Output of a DFT surrogate for possibly hypothetical materials.

compound; symmetry; case; method; remark; result
orthorhombic C4H8N2O2; Pbca; N_i center; ML-DD-RSH-CAM; further charges may be stable; transition level above valence band (+1/0) 2.98 eV
Hf2Si on top of 6H-SiC (0001); -; -; ML-r²SCAN with HSE06 band edges; this method failed a lab check; electron barrier 0.90 eV